Estimated by a model fitted to DFT

## P4₂/mnm TaO₂(100)/P6₃mc InN(101̄0)
ML-predicted r²SCAN+rVV10 results
remark: this method failed a lab check: work of separation
work of separation: 1.72 J/m²

## Fd3̄m ZrW₂(100)/Pm3̄m ThTe(100)
ML-predicted r²SCAN+rVV10 results
work of separation: 4.15 J/m²

## Pb(001) on top of LaInO₃(100)
ML-predicted r²SCAN+rVV10 results
remark: this method failed a lab check: a work of adhesion's change between two substrates
work of separation: 0.64 J/m²

## I4/mmm In(110)/Fddd TiSi₂(001)
ML-predicted r²SCAN+rVV10 results
work of separation: 1.57 J/m²

## P-3m1 CaZn2As2(10-11) on P-3m1 CaMg2Sb2(0001)
ML-predicted r²SCAN+rVV10 results
work of separation: 0.8 J/m²

## I4/mmm Hf₃Te₂(001)/R3̄c LaAlO₃(011̄2)
ML-predicted r²SCAN+rVV10 results
remark: this method failed a lab check: work of separation
work of separation: 0.37 J/m²

## Pm3̄n Nb₃Au(110)/F4̄3m AlSb(110)
ML-predicted r²SCAN+rVV10 results
remark: this method failed a lab check: work of separation
work of separation: 2.62 J/m²

## C2/m CuAl(001)/Fm3̄m Co₂FeAl(100)
ML-predicted r²SCAN+rVV10 results
work of separation: 4.9 J/m²

## P4/mmm Sr₂Nb₅O₉(001)/I4₁md NbAs(103)
ML-predicted r²SCAN+rVV10 results
work of separation: 1.42 J/m²

## I4/mmm In(101)/P4₂/mnm TaO₂(101)
ML-predicted r²SCAN+rVV10 results
work of separation: 1.07 J/m²

## Pm3̄m TiTc(111)/I4/mcm CuAl₂(110)
ML-predicted r²SCAN+rVV10 results
work of separation: 4.3 J/m²

## P6̄m2 TaN(112̄0)/P4₂/mnm SnO₂(100)
ML-predicted r²SCAN+rVV10 results
remark: this method failed a lab check: work of separation
work of separation: 3.15 J/m²

## Pm3̄m YAg(100)/I4₁/amd WB(001)
ML-predicted r²SCAN+rVV10 results
work of separation: 3.77 J/m²

## Ni(111) on top of Y₂SiO₅(001)
ML-predicted r²SCAN+rVV10 results
remark: this method failed a lab check: a work of adhesion's change between two substrates
work of separation: 1.18 J/m²

## NiAl(110) on top of TiAl-terminated Ti₃AlC(001)
ML-predicted r²SCAN+rVV10 results
remark: this method has passed no lab check, and failed one on pairs that react
work of separation: 3.03 J/m²

## Fm3̄m ZrC(100)/Fm3̄m TaN(100)
ML-predicted r²SCAN+rVV10 results
work of separation: 1.93 J/m²

## Pm3̄m YPt₃(100)/F4̄3m ScPdSb(100)
ML-predicted r²SCAN+rVV10 results
remark: this method failed a lab check: work of separation
work of separation: 2.98 J/m²

## F4̄3m GaSb(111)A/R3̄ ZnTiO₃(0001)
ML-predicted r²SCAN+rVV10 results
work of separation: 0.83 J/m²

## Fm3̄m ScSe(100)/I4₁/a SrWO₄(001)
ML-predicted r²SCAN+rVV10 results
remark: this method failed a lab check: work of separation
work of separation: 1.11 J/m²

## Fm3̄m MnS(100)/I4/mmm Ca₄Sb₂O(001)
ML-predicted r²SCAN+rVV10 results
work of separation: 0.61 J/m²

## Pm3̄m KZnF₃(110)/Pm3̄m SrTiO₃(100)
ML-predicted r²SCAN+rVV10 results
work of separation: 1.02 J/m²

## P6₃/mmc Na₃As(0001)/Fm3̄m BaF₂(111)
ML-predicted r²SCAN+rVV10 results
work of separation: 0.43 J/m²

## Pmmn RuB₂(001)/P3₂21 SiO₂(011̄1)
ML-predicted r²SCAN+rVV10 results
remark: this method failed a lab check: work of separation
work of separation: 1.84 J/m²

## R3̄m SrSn₂As₂(0001)/P2₁/c MoO₂(101̄)
ML-predicted r²SCAN+rVV10 results
work of separation: 0.5 J/m²

## Pnma Ni₂Si(001)/I4/mmm TiAl₃(112)
ML-predicted r²SCAN+rVV10 results
work of separation: 3.63 J/m²

## R3̄m Bi₄Se₃(0001)/P6₃/mcm Y₅Si₃(0001)
ML-predicted r²SCAN+rVV10 results
work of separation: 2.63 J/m²

## Im3̄m Ta(110)/Cmcm DyCl₃(001)
ML-predicted r²SCAN+rVV10 results
remark: this method failed a lab check: work of separation
work of separation: 1.18 J/m²

## P3̄m1 Ti₂O(101̄0)/P6₃/mmc Na₃P(0001)
ML-predicted r²SCAN+rVV10 results
remark: this method failed a lab check: work of separation
work of separation: 1.37 J/m²

## P6₃/mmc Na₃Sb(101̄0)/P3̄m1 HfS₂(0001)
ML-predicted r²SCAN+rVV10 results
work of separation: 0.45 J/m²

## P6₃mc CdS(0001)B/R3̄m KPrS₂(0001)
ML-predicted r²SCAN+rVV10 results
work of separation: 0.64 J/m²

## Pm3̄m Ni₃Ge(111)/P6₃/mmc PdTe(0001)
ML-predicted r²SCAN+rVV10 results
work of separation: 2.44 J/m²

## P6/mmm ThNi₂(0001)/Pm3̄m NiAl(110)
ML-predicted r²SCAN+rVV10 results
work of separation: 3.71 J/m²